Estimates, from a fitted model

# ML-estimated stiffness coefficient C12 [GPa]; ML-estimated bulk modulus [GPa]; ML-estimated Young's modulus [GPa]; ML-estimated Debye temperature [K]
GeAu4: 119 127 59 141
BAs0.05P0.95: 77 168 354 933
V3GaP4O16: 51 94 135 542
Cd3V2N18: 29.0 33.1 37.1 266
HfCu3.51Al1.49 [F-43m]: 103 137 169 342
Sb0.85S0.15: 25.8 39.1 49.1 185
Zn0.8Pt0.2 [No. 194]: 81 108 134 296
IrNb4: 151 226 249 352
Mo3Se7: 42.4 41.9 74 240
Ta0.08Al0.88Ni2.128Au0.912: 144 182 184 328
TaMn: 81 204 298 392
Ni2CO4: 104 143 174 576
Ag0.99H0.01: 92 104 83 222
Ga7Mo3: 103 148 213 403
Co0.6H0.4: 118 196 252 552
V3Au3Ga2Si: 108 148 153 279
Pr2Ti2O7: 123 169 218 500
LiNb0.95P0.05O3: 57 121 159 539
Fe1.5Al0.5O3: 149 215 240 645
In1.97Sn0.03O3: 124 180 172 420
HfS0.15N0.85: 134 242 336 395
VFeN: 152 250 341 608
Ag0.9977Au0.0023: 93 103 83 224
Zn2Si [Fm-3m]: 49.0 77 121 404